Machine-learning estimates, not calculations

With surrogate r2SCAN+rVV10, we obtain for hexagonal LiPd(10-10) deposited on hexagonal TiSe(10-10) a work of separation of 1.81 J/m².
Calculations on P42/mnm MgSb2O6(001) on R-3m KLaTe2(10-14) with surrogate r2SCAN+rVV10 yield a work of separation of 1.67 J/m².